Estimates, from a fitted model

Table. ML-estimated formation enthalpy [eV/atom].
MnCu2Bi: 0.02
Yb0.5Gd0.5FeO2.968: -2.79
SbHCd2: 0.03
AgHCl2: -0.65
Cr3Ge2 (space group Pnma): -0.13
Mo3Pb: 0.20
KW: 0.39
NiF4: -1.48